# Approximate values from a learned model for known or invented materials

- Pd$_2$CuSb$_3$ (palladium copper antimonide) (space group #115), (1 0 0) surface plane: ML-r²SCAN specific surface energy 0.66 J m⁻²
- RbScGa$_4$CTeSe$_5$ (space group #8), (0 1 0) surface plane: ML-r²SCAN+rVV10 specific surface energy 0.65 J m⁻²
- intermetallic Sr$_2$PtCu (space group #160), (11$\bar{2}$0) surface plane: ML-r²SCAN specific surface energy 0.62 J m⁻²
- RbBaGdTeO$_6$ (space group #216), (2 1 0) surface plane: ML-r²SCAN+rVV10 specific surface energy 1.43 J m⁻²
- NaMn$_3$CoHg$_8$W$_2$ (space group #6), (1 0 1) surface plane: ML-r²SCAN specific surface energy 0.57 J m⁻²
- Sr$_2$Hg$_3$O$_5$ (strontium mercury oxide) (space group #71), (0 0 1) surface plane: ML-r²SCAN specific surface energy 0.46 J m⁻²
- Nb$_5$Ge$_3$S (space group #193), (21$\bar{3}$0) surface plane: ML-r²SCAN specific surface energy 1.82 J m⁻²
- Cs4BeGaCuTe5 (space group Cm), (20-1) surface: ML-r²SCAN+rVV10 specific surface energy 0.26 J m⁻²